| Crystal | Symmetry | Functional | Magnetisation [T] |
|---|---|---|---|
| monoclinic Ir$_{8}$Mn$_{3}$CoO$_{16}$ | Cm | ML-r2SCAN+U | 0.008 |
| triclinic Ni$_{2}$Na$_{3}$O$_{5}$ | P$\bar{1}$ | ML-r2SCAN+U | 0.012 |